Q: What does ML-r2SCAN meta-GGA give for intermetallic Mg₈IrCu₂ (space group #164)?
A: The reflectivity at the bottom of the spectral dip is 64.7 %.

Q: What does ML-r2SCAN meta-GGA give for intermetallic MgZr₅Mn₆ (space group #71)?
A: The reflectivity at the bottom of the spectral dip is 42.6 %.